Machine-learning estimates, not calculations

α-Al2O3 in R-3c, Be on Al's site next to Cl on O's site by estimated HSE (remark: shallow levels aren't counted) → transition level below conduction band (+2/+1) 7.32 eV
GaAs (gallium(III) arsenide), barium-for-gallium substitution neighboring a copper interstitial defect (Ba(Ga)–Cu(i)) by estimated HSE → binding energy (positive if they attract) (Fermi level at mid-gap) 0.59 eV
Ge (germanium), manganese interstitial defect neighboring a sodium interstitial defect (Mn(i)–Na(i)) by ML-estimated HSE (remark: shallow levels aren't counted) → transition level below conduction band (+2/+1) 0.36 eV
molybdenite (molybdenum disulphide) in P6_3/mmc, fluorine-for-sulfur substitution neighboring a chromium interstitial defect (F(S)–Cr(i)) by surrogate HSE → binding energy (positive if they attract) (F_S(0) + Cr_i(+2) → F_S–Cr_i(+2)) 0.32 eV
monoclinic HfO2 in P21/c, In on Hf's site next to interstitial Ni by surrogate HSE (remark: shallow levels aren't counted) → transition level above valence band (-2/-3) 5.51 eV
3C-silicon carbide in F-43m, beryllium-for-silicon substitution neighboring a germanium-for-silicon substitution (Be(Si)–Ge(Si)) by ML-HSE → binding energy (positive if they attract) (Be_Si(-1) + Ge_Si(0) → Be_Si–Ge_Si(-1)) -0.03 eV
monoclinic ZrO2 in P21/c, C on Zr's site next to F on O's site by ML-HSE → binding energy (positive if they attract) (C_Zr(+2) + F_O(+1) → C_Zr–F_O(+3)) 0.4 eV
CuAu-I ordered GaInAs2 in P-4m2, cobalt interstitial defect neighboring a gallium interstitial (Co(i)–Ga(i)), alloy with ordered site occupancy by ML-estimated HSE (remark: shallow levels aren't counted) → transition level above valence band (+2/+1) 0.55 eV
wurtzite AlN in P63mc, Cl on N's site next to Zr on Al's site by ML-HSE → binding energy (positive if they attract) (Cl_N(0) + Zr_Al(-1) → Cl_N–Zr_Al(-1)) 1.28 eV
zinc-blende GaSb in F-43m, I on Sb's site next to Mn on Ga's site by ML-predicted HSE → binding energy (positive if they attract) (I_Sb(+2) + Mn_Ga(-1) → I_Sb–Mn_Ga(+1)) 0.84 eV
Si (silicon), substitutional beryllium neighboring a hydrogen interstitial defect (Be(Si)–H(i)) by ML-estimated HSE → binding energy (positive if they attract) (Be_Si(-2) + H_i(+1) → Be_Si–H_i(-1)) 1.59 eV
β-silicon nitride in P6_3/m, phosphorus–vacancy pair moving on the nitrogen sublattice, q = -1 by estimated HSE → migration barrier 4.98 eV
GaN (gallium(III) nitride), lanthanum-for-gallium substitution neighboring a beryllium interstitial defect (La(Ga)–Be(i)) by ML-predicted HSE (remark: shallow levels aren't counted) → transition level above valence band (+1/0) 3.19 eV
InGaZnO4 in P2/m, Ca on Ga's site next to F on O's site, an ordered alloy by estimated HSE → binding energy (positive if they attract) (Ca_Ga(0) + F_O(+1) → Ca_Ga–F_O(+1)) 0.48 eV
CdTe (cadmium telluride), Zr(i) migration, q = +2 by ML-predicted r²SCAN → migration barrier 1.22 eV
rutile titania in P4_2/mnm, Co(i) migration, q = +2 by ML-predicted r²SCAN → migration barrier 0.91 eV
quartz (silicon dioxide) in P3_221, selenium-for-oxygen substitution neighboring a silicon vacancy defect (Se(O)–Vac(Si)) by ML-predicted HSE → binding energy (positive if they attract) (Se_O(+2) + v_Si(0) → Se_O–v_Si(+2)) 10.34 eV
TiN (titanium mononitride), carbon–vacancy pair moving on the titanium sublattice by ML-estimated r²SCAN → migration barrier 3.62 eV
beta-gallium(III) oxide in C2/m, carbon-for-oxygen substitution neighboring a tantalum-for-gallium substitution (C(O)–Ta(Ga)) by ML-HSE (remark: shallow levels aren't counted) → transition level above valence band (+6/+2) 1.67 eV
hexagonal germania, carbon-for-oxygen substitution neighboring a chlorine interstitial defect (C(O)–Cl(i)) by ML-HSE → binding energy (positive if they attract) (C_O(0) + Cl_i(+1) → C_O–Cl_i(+1)) 2.22 eV
ZnTe in F-43m, Mg on Zn's site next to a vacancy of Te by estimated HSE (remark: shallow levels aren't counted) → transition level below conduction band (+2/0) 1.27 eV
AlAs (aluminum arsenide), Au(i) migration, q = -1 by ML-estimated r²SCAN → migration barrier 0.7 eV
cubic indium(III) oxide, silicon-for-indium substitution neighboring a silicon-for-oxygen substitution (Si(In)–Si(O)) by ML-predicted HSE (remark: shallow levels aren't counted) → transition level below conduction band (+1/0) 0.25 eV
hexagonal La2O3 in P-3m1, Se on O's site next to a vacancy of O by ML-estimated HSE (remark: shallow levels aren't counted) → transition level above valence band (+6/+4) 0.62 eV
orthorhombic disilicon dinitride oxide in Cmc2_1, Zn(i) migration, q = +1 by estimated r²SCAN → migration barrier 0.46 eV
zinc-blende ZnSe, K on Zn's site next to Sc on Zn's site by surrogate HSE → binding energy (positive if they attract) (K_Zn(-1) + Sc_Zn(+1) → K_Zn–Sc_Zn(0)) 0.38 eV
InP (indium(III) phosphide), carbon-for-phosphorus substitution neighboring a nickel interstitial defect (C(P)–Ni(i)) by ML-predicted HSE → binding energy (positive if they attract) (C_P(-1) + Ni_i(+2) → C_P–Ni_i(+1)) 1 eV